Estimates, from a fitted model

For each compound: ML-estimated melting temperature [kelvin]; ML-estimated bulk modulus [gigapascals]
AuIn2Se3I, 1000 25.8
I3N (space group P63), 310 8.4
ordered Al0.5Ga0.5, 490 67
TbK2Br5, 890 15.2
Tb4Sb4I5, 1300 36.5
Al5Sc6Er3O21, 2100 185
CoSe0.05S1.28, 1400 105
Rb3SbSI4, 740 11.0
NbBNi2, 1700 231
W2K4Br10O, 750 15.6
K3CeI6, 860 11.9
Cs2LaBr5 (space group Pnma), 970 14.5
In4K, 660 29.6
BiCo, 1200 107
RbB7, 2100 134
DyLaBr6, 970 29.1
Li3H6C6O10, 520 21.1
CdI3Rb, 660 14.9
K2YCl5, 910 17.3
Mo3Dy2O12, 1500 61
CeTeF7, 860 36.4
AlP3, 1200 77
NbH5, 480 41.7
SeBi2, 810 45.6
PZnO3, 1200 90
H7C5Se3N7, 390 9.6
LaGe2 (space group Fd-3m), 1500 71
NbScSe3, 1700 64
Y2Zr2O7, 2500 167
YbGe, 1500 70
TeO4, 660 38.7
IrTa3Pd6Na2, 1600 163